{"formula": "vanadium dihydride", "sg": "I4/mmm, No. 139", "xc": "ML-r²SCAN", "ρ(300 K) [micro-ohm cm]": 16}
{"formula": "Sn₃Te₄Pd₃O₁₈", "sg": "P1̄, No. 2", "xc": "ML-r²SCANh", "remark": "without LO-TO splitting", "top zone-centre optical mode [cm⁻¹]": 781}
{"formula": "HfSc3GaO4F8", "sg": "P422", "xc": "ML-r²SCAN", "shear modulus μ [GPa]": 69}
{"formula": "Y₂Ba₉Si₆O₂₄", "sg": "R3̄, No. 148", "xc": "ML-r²SCAN+rVV10", "hole mass [m0]": 12}